1. Na₅BiO (P2₁/c): ML-r²SCAN estimated lowest direct bandgap 0.6 eV